Properties predicted by machine learning for possibly hypothetical materials.

ML-HSE run on MgAl2Ge2O8 [P-1], F(O) (remark: further charges may be stable) finished: E(0/-1) - E_VBM = 4.19 eV
ML-HSE06 + SOC run on indium phosphide/Al0.125Ga0.875As0.625Sb0.375 on a (001) InP substrate (remark: this method failed a lab check) finished: valence band offset of InP with respect to Al0.125Ga0.875As0.625Sb0.375 = -0.74 eV
ML-r²SCAN with HSE06's shift run on amorphous Ca0.41Se0.33Te0.26 (remark: a learned potential made the glass; this method failed a lab check) finished: predicted Tauc-plot optical bandgap = 2.13 eV
ML-r²SCAN run on Ti4GeSi3 [P21/m], (11-2) surface finished: F adsorption energy (r2SCAN) = -1.64 eV
ML-r²SCAN run on amorphous P0.47W0.32N0.21 (remark: a learned potential made the glass) finished: mass density (ρ) = 8.83 g/cm3
ML-r²SCAN+rVV10 run on La6CoTe2 [Fm-3m] finished: bulk modulus B = 44.0 GPa
ML-r²SCAN run on PtCu22Au4 [F-43m], V(Au)[0], Au-rich finished: defect formation energy = 1.23 eV
ML-r²SCAN+rVV10 run on strontium telluride (100) deposited on zinc tin arsenide (110) (remark: this method failed a lab check) finished: work of separation = 0.39 J/m²
ML-r²SCAN with hybrid band edges run on Zr0.7Nb0.3O1.31N0.56 on an InGaAs2 substrate (remark: a learned potential made the glass; this method failed a lab check) finished: conduction band offset (Zr0.7Nb0.3O1.31N0.56 minus InGaAs2) = 1.29 eV
ML-r²SCAN with HSE06 band edges run on Zr5Ge3/AlGaN2 (10-10) (remark: this method failed a lab check) finished: electron Schottky barrier = 1.59 eV
ML-HSE run on ZnAl16Sn7O32 [Pm] finished: predicted energy band gap = 3.81 eV
ML-r²SCAN run on Co20Al3B6 [Fm-3m], V(B)[0], B-rich finished: defect formation energy = 1.64 eV
ML-r²SCAN+U+rVV10 run on Sr2NiUO6 [P2/m] finished: enthalpy of formation = -2.98 eV atom⁻¹
ML-RPBE run on TcTa6Pt [C2/m], (31-2) surface finished: *OH adsorption energy ΔE from RPBE = -1.65 eV
ML-r²SCAN with hybrid band edges run on magnesium oxide on an InGaSb2 substrate (remark: a learned potential made the glass; this method failed a lab check) finished: conduction band offset (MgO minus InGaSb2) = 2.50 eV
ML-r²SCAN+rVV10 and PBEsol+U run on GdH2Br [R-3m] finished: low-frequency dielectric constant = 11.8